Estimates for ideal, clean interfaces

{"compound": "Hf(0001) on Ta-ended TaB2(0001) (aluminium diboride structure)", "method": "estimated r2SCAN+rVV10", "remark": "this method has passed no lab check, and failed one on pairs that react", "work of separation [J/m²]": 4.8}
{"compound": "film of Fm-3m Cu(111) on P6_3/mmc Mg(10-10)", "method": "estimated r2SCAN+rVV10", "work of separation [J/m²]": 2.29}
{"compound": "film of I4/mcm Mo5Si3(100) on Pm-3n Mo3Ge(100)", "method": "estimated r2SCAN+rVV10", "work of separation [J/m²]": 4.71}
{"compound": "film of Fm-3m NaI(100) on Fm-3m SrTe(100)", "method": "estimated r2SCAN+rVV10", "work of separation [J/m²]": 0.57}